Estimates for ideal, clean interfaces

KMgH<sub>3</sub> (100) on NdS<sub>2</sub> (100) was studied in ML-estimated r²SCAN+rVV10, where its ideal work of separation equals 0.42 J/m^2.
Within ML-estimated r²SCAN+rVV10, Ti<sub>5</sub>Se<sub>4</sub> (110) on RbN<sub>3</sub> (112) (remark: this method failed a lab check: work of separation) is found to have an ideal work of separation of 0.53 J/m^2.
Pnma Ir2Si(001) on Pmmn Cu3Al(021) was studied in ML-estimated r²SCAN+rVV10, where its ideal work of separation equals 4.01 J/m^2.
Within ML-estimated r²SCAN+rVV10, PtAs<sub>2</sub> (100) on SrTiO<sub>3</sub> (100) is found to have an ideal work of separation of 0.74 J/m^2.
KN<sub>3</sub> (112) on NaCl (100) was studied in ML-estimated r²SCAN+rVV10, where its ideal work of separation equals 0.26 J/m^2.
CuAl (001) on Cu<sub>2</sub>CdGeSe<sub>4</sub> (001) was studied in ML-estimated r²SCAN+rVV10 (remark: this method failed a lab check: work of separation), where its ideal work of separation equals 1.22 J/m^2.
HfSi<sub>2</sub> (010) on Cu<sub>3</sub>Ge (001) was studied in ML-estimated r²SCAN+rVV10, where its ideal work of separation equals 2.95 J/m^2.
Within ML-estimated r²SCAN+rVV10, GaSe (0001) (P6<sub>3</sub>/mmc) on NaI (100) is found to have an ideal work of separation of 0.19 J/m^2.
Ni<sub>3</sub>Sn<sub>4</sub> (100) on Mo (100) was studied in ML-estimated r²SCAN+rVV10, where its ideal work of separation equals 4.26 J/m^2.
Within ML-estimated r²SCAN+rVV10, RuAl (110) on top of NiGe (111) (remark: this method has passed no lab check, and failed one on pairs that react) is found to have an ideal work of separation of 3.7 J/m^2.
YNiBi (110) on CdTe (100) was studied in ML-estimated r²SCAN+rVV10, where its ideal work of separation equals 1 J/m^2.
Within ML-estimated r²SCAN+rVV10, SrAgP (10-12) on RbLaO<sub>2</sub> (0001) is found to have an ideal work of separation of 0.23 J/m^2.
Within ML-estimated r²SCAN+rVV10, ThP (100) on Zr<sub>5</sub>Te<sub>4</sub> (110) is found to have an ideal work of separation of 1.09 J/m^2.
P4/mmm BaNb4O6(100) on P213 PtAl(110) was studied in ML-estimated r²SCAN+rVV10, where its ideal work of separation equals 2.63 J/m^2.
Within ML-estimated r²SCAN+rVV10, Pm-3m SrHg(110) on Pnma YScO3(001) (remark: this method failed a lab check: work of separation) is found to have an ideal work of separation of 1.38 J/m^2.
Al (100) on Zr<sub>3</sub>Te (100) was studied in ML-estimated r²SCAN+rVV10, where its ideal work of separation equals 2.66 J/m^2.
Within ML-estimated r²SCAN+rVV10, Os (0001) on top of B-ended ScB<sub>2</sub> (11−21) (remark: this method has passed no lab check, and failed one on pairs that react) is found to have an ideal work of separation of 4.94 J/m^2.
ZrRh<sub>3</sub> (110) on CaZrO<sub>3</sub> (100) was studied in ML-estimated r²SCAN+rVV10 (remark: this method failed a lab check: work of separation), where its ideal work of separation equals 2.31 J/m^2.
WC (10-10) on Ge (111) was studied in ML-estimated r²SCAN+rVV10 (remark: this method failed a lab check: work of separation), where its ideal work of separation equals 2.51 J/m^2.
HoRh (110) on TaTe<sub>2</sub> (20-1) was studied in ML-estimated r²SCAN+rVV10, where its ideal work of separation equals 1.52 J/m^2.
Within ML-estimated r²SCAN+rVV10, P21/c MoO2(010) on Pm-3m Ca3BiN(110) (remark: this method failed a lab check: work of separation) is found to have an ideal work of separation of 1.24 J/m^2.
Within ML-estimated r²SCAN+rVV10, Mo (100) on Cu<sub>2</sub>GeTe<sub>3</sub> (010) is found to have an ideal work of separation of 2.75 J/m^2.
Within ML-estimated r²SCAN+rVV10, Pt (100) on ZnSb (100) (remark: this method failed a lab check: work of separation) is found to have an ideal work of separation of 3.28 J/m^2.
Within ML-estimated r²SCAN+rVV10, Au (111) on HfMo<sub>2</sub> (111) is found to have an ideal work of separation of 4.16 J/m^2.
Within ML-estimated r²SCAN+rVV10, YGa<sub>2</sub> (10-11) on CaPtF<sub>6</sub> (01-12) (remark: this method failed a lab check: work of separation) is found to have an ideal work of separation of 3.35 J/m^2.
Within ML-estimated r²SCAN+rVV10, La<sub>3</sub>TaO<sub>7</sub> (100) on SmSF (001) is found to have an ideal work of separation of 0.71 J/m^2.
Within ML-estimated r²SCAN+rVV10, HfH<sub>2</sub> (112) on Ag<sub>2</sub>O (100) (remark: this method failed a lab check: work of separation) is found to have an ideal work of separation of 3.97 J/m^2.
hexagonal C (0001) on hexagonal ZnS (0001)B was studied in ML-estimated r²SCAN+rVV10 (remark: this method failed a lab check: work of separation), where its ideal work of separation equals 0.24 J/m^2.
MoSi<sub>2</sub> (101) on SrWO<sub>4</sub> (101) was studied in ML-estimated r²SCAN+rVV10 (remark: this method failed a lab check: work of separation), where its ideal work of separation equals 0.64 J/m^2.
ZrSi (010) on YbIn (111) was studied in ML-estimated r²SCAN+rVV10, where its ideal work of separation equals 1.99 J/m^2.
Hf (0001) on Ga (111) was studied in ML-estimated r²SCAN+rVV10, where its ideal work of separation equals 3.3 J/m^2.
Within ML-estimated r²SCAN+rVV10, TaS<sub>2</sub> (0001) on Ba<sub>3</sub>P<sub>4</sub> (010) (remark: this method failed a lab check: work of separation) is found to have an ideal work of separation of 1.12 J/m^2.